Estimates for ideal, clean interfaces

P42/mnm MoO2(101) on P63/mmc Na3P(0001) / estimated r2SCAN+rVV10 (remark: this method failed a lab check: work of separation) / work of separation 1 J/m2
cubic MgAu(110) on a cubic FeNi3(110) substrate / estimated r2SCAN+rVV10 / work of separation 2.8 J/m2
orthorhombic Y4C5(110) on a tetragonal NbPd3(001) substrate / estimated r2SCAN+rVV10 / work of separation 3 J/m2
Cd(0001) on MoB2(10−14) (rhombohedral MoB2 structure) / estimated r2SCAN+rVV10 (remark: this method has passed no lab check, and failed one on pairs that react) / work of separation 1.7 J/m2